Within ML-r²SCAN, Fe3Hf4Pt2 [C2/m] is found to have a unscreened plasma energy of free electrons of 3.15 eV. Y2SiS [P4/mmm] was studied in ML-r²SCAN, where its unscreened plasma energy of free electrons equals 2.69 eV. Within ML-r2SCAN+rVV10, La2GaTe [Cmcm] is found to have a unscreened plasma energy of free electrons of 2.29 eV. Within ML-r2SCAN+rVV10, Ga2Sc4Sb9 [Cm] is found to have a unscreened plasma energy of free electrons of 3.71 eV. Within ML-r²SCAN, In2Ni3Pt2W2 [Cm] is found to have a unscreened plasma energy of free electrons of 3.19 eV. Within ML-r²SCAN, In4Au2Ca [P42/mnm] is found to have a unscreened plasma energy of free electrons of 4.94 eV. VNbGeC [P-3m1] was studied in ML-r²SCAN, where its unscreened plasma energy of free electrons equals 4.28 eV. Rh2MoAu2 [Cmmm] was studied in ML-r²SCAN, where its unscreened plasma energy of free electrons equals 5.90 eV. Within ML-r2SCAN+rVV10, Bi2SbF8 [C2/m] is found to have a unscreened plasma energy of free electrons of 2.02 eV. Sc3As3Ga2 [Cmcm] was studied in ML-r²SCAN, where its unscreened plasma energy of free electrons equals 2.73 eV. YTa4Mo5 [P4/mmm] was studied in ML-r²SCAN, where its unscreened plasma energy of free electrons equals 5.34 eV. Within ML-r²SCAN, GaPr2Te [Cmcm] is found to have a unscreened plasma energy of free electrons of 2.55 eV. Within ML-r2SCAN+rVV10, BiGaInBe2 [P4/mmm] is found to have a unscreened plasma energy of free electrons of 7.17 eV. Within ML-r²SCAN, GdNbRu4CN2 [Cmcm] is found to have a unscreened plasma energy of free electrons of 3.58 eV. Within ML-r²SCAN, Y3PdAl3Sn2 [P-62m] is found to have a unscreened plasma energy of free electrons of 3.27 eV. Within ML-r²SCAN, Ni4Zr4Mg3Ac3Sb8 [Pbcm] is found to have a unscreened plasma energy of free electrons of 1.57 eV. Ca2HfGe2Mo2Au2 [Amm2] was studied in ML-r²SCAN, where its unscreened plasma energy of free electrons equals 2.64 eV. Fe8NbHf3 [R3m] was studied in ML-r²SCAN, where its unscreened plasma energy of free electrons equals 3.47 eV. PtZr2Si [P21/m] was studied in ML-r²SCAN, where its unscreened plasma energy of free electrons equals 3.63 eV. Within ML-r²SCAN, Sn3Rh4VCa2 [P-4m2] is found to have a unscreened plasma energy of free electrons of 2.44 eV. Within ML-r²SCAN, Mg5Ti3Cu4BiPt9 [P-4m2] is found to have a unscreened plasma energy of free electrons of 3.23 eV. Within ML-r²SCAN, Rh11Ir6Bi36Fe2 [P3m1] is found to have a unscreened plasma energy of free electrons of 2.16 eV. HfSnSbTePt2 [I-42m] was studied in ML-r²SCAN, where its unscreened plasma energy of free electrons equals 2.95 eV. Within ML-r²SCAN, Y4CAsSe2 [I4/mmm] is found to have a unscreened plasma energy of free electrons of 3.54 eV.